{"compound": "a-Nd0.8Ba0.2O0.85N0.37/GaN interface", "method": "ML-r²SCAN with hybrid band edges", "remark": "a learned potential made the glass; this method failed a lab check; 4f levels left out", "electron barrier [eV]": 0.34}
{"compound": "a-Pr0.6Zr0.4O1.7/Si interface", "method": "ML-r²SCAN with hybrid band edges", "remark": "a learned potential made the glass; this method failed a lab check; 4f levels left out", "electron barrier [eV]": 1.70}
{"compound": "a-Sc0.7Mg0.3O1.35/MoSe2 monolayer interface", "method": "ML-r²SCAN with hybrid band edges", "remark": "a learned potential made the glass; this method failed a lab check", "electron barrier [eV]": 2.68}
{"compound": "amorphous Hf0.9Si0.1O2 on monolayer MoS2", "method": "ML-r²SCAN with hybrid band edges", "remark": "a learned potential made the glass; this method failed a lab check", "electron barrier [eV]": 2.35}
{"compound": "a-Ta2Ba2O7/GaN interface", "method": "ML-r²SCAN with hybrid band edges", "remark": "a learned potential made the glass; this method failed a lab check", "electron barrier [eV]": 1.87}
{"compound": "a-Ga0.7Al0.3O1.5/Si interface", "method": "ML-r²SCAN with hybrid band edges", "remark": "a learned potential made the glass; this method failed a lab check", "electron barrier [eV]": -0.15}
{"compound": "a-Ga0.9Si0.1O0.94N0.4/GaN interface", "method": "ML-r²SCAN with hybrid band edges", "remark": "a learned potential made the glass; this method failed a lab check", "electron barrier [eV]": 0.42}
{"compound": "a-Ba0.6Ti0.4O1.4/GaN interface", "method": "ML-r²SCAN with hybrid band edges", "remark": "a learned potential made the glass; this method failed a lab check", "electron barrier [eV]": 1.81}
{"compound": "a-Sr0.7Ge0.3O1.3/GaN interface", "method": "ML-r²SCAN with hybrid band edges", "remark": "a learned potential made the glass; this method failed a lab check", "electron barrier [eV]": 1.40}
{"compound": "a-Al0.7B0.3N/Si interface", "method": "ML-r²SCAN with hybrid band edges", "remark": "a learned potential made the glass; this method failed a lab check", "electron barrier [eV]": 1.27}
{"compound": "a-Nd2O3/GaP interface", "method": "ML-r²SCAN with hybrid band edges, after melting in r²SCAN", "remark": "this method failed a lab check; 4f levels left out", "electron barrier [eV]": 1.05}
{"compound": "a-Ge0.7Al0.3O1.35N0.34/Ge interface", "method": "ML-r²SCAN with hybrid band edges", "remark": "a learned potential made the glass; this method failed a lab check", "electron barrier [eV]": 1.41}